ML-HSE06 + spin-orbit coupling predicts that an InP/In0.75Al0.0625Ga0.1875P heterostructure, (001) orientation, at the in-plane lattice constant of Zn0.375Cd0.625Se has an estimated bandgap of InP of 1.34 eV.
ML-HSE06 + spin-orbit coupling predicts that a GaAs/MgSe heterostructure, (110) orientation, at the in-plane lattice constant of Si has an estimated bandgap of GaAs of 1.06 eV.